Approximate values from a learned model (not first-principles results).

| formula | symmetry | case | method | γ_surf [J/m2] |
|---|---|---|---|---|
| calcium telluride | P-3m1 | (11-20) slab | ML-DFT-r2SCAN | 0.54 |